Machine-learning estimates, not calculations

ML-predicted r2SCAN+rVV10 gives a Ni(100)/rhombohedral Ga2O3(10-11) junction (remark: this method failed a lab check: work of separation) a work of interfacial separation of 2.38 J/m².
ML-predicted r2SCAN+rVV10 gives a ZrGe2(010)/Sr3BiN(110) junction (remark: this method failed a lab check: work of separation) a work of interfacial separation of 1.13 J/m².
ML-predicted r2SCAN+rVV10 gives the Ga(010)–TiB(210) (FeB structure) interface (remark: this method has passed no lab check, and failed one on pairs that react) a work of separation (WoS) of 2.89 J/m².
ML-predicted r2SCAN+rVV10 predicts that a Cs(110)/LaGaO3(100) junction (remark: this method failed a lab check: work of separation) has a work of interfacial separation of 0.56 J/m².
ML-predicted r2SCAN+rVV10 gives an Y2SiO5(11-1)/GaTe(20-1) junction a work of interfacial separation of 0.38 J/m².
ML-predicted r2SCAN+rVV10 predicts that P4/mbm Nb3B2(110) on P-6m2 WN(0001) has a work of interfacial separation of 6.25 J/m².
ML-predicted r2SCAN+rVV10 gives Ag(001) on NbO(110) (niobium monoxide structure) (remark: this method has passed no lab check, and failed one on pairs that react) a work of separation (WoS) of 2.04 J/m².
ML-predicted r2SCAN+rVV10 predicts that a PtSi(011)/BaNiO3(10-10) junction (remark: this method failed a lab check: work of separation) has a work of interfacial separation of 2.19 J/m².
ML-predicted r2SCAN+rVV10 predicts that P63/mmc InSe(0001) on P-31m CdAs2O6(10-10) has a work of interfacial separation of 0.32 J/m².
ML-predicted r2SCAN+rVV10 predicts that a MoSi2(110)/Si(110) junction (remark: this method failed a lab check: work of separation) has a work of interfacial separation of 2.58 J/m².
ML-predicted r2SCAN+rVV10 gives the Be(0001)–Ti-terminated Ti2AlN(0001) (211 MAX structure) interface (remark: this method has passed no lab check, and failed one on pairs that react) a work of separation (WoS) of 4.61 J/m².
ML-predicted r2SCAN+rVV10 gives a PtGe(001)/Ag(100) junction a work of interfacial separation of 1.92 J/m².
ML-predicted r2SCAN+rVV10 predicts that a V3S(110)/YPtSb(110) junction (remark: this method failed a lab check: work of separation) has a work of interfacial separation of 2.1 J/m².
ML-predicted r2SCAN+rVV10 predicts that a CuAl(001)/Pd(100) junction has a work of interfacial separation of 5.24 J/m².
ML-predicted r2SCAN+rVV10 predicts that a HfC(100)/V3B4(001) junction has a work of interfacial separation of 3.76 J/m².
ML-predicted r2SCAN+rVV10 gives P-1 CaGe2O5(10-1) on P42/mnm MnF2(100) a work of interfacial separation of 1.1 J/m².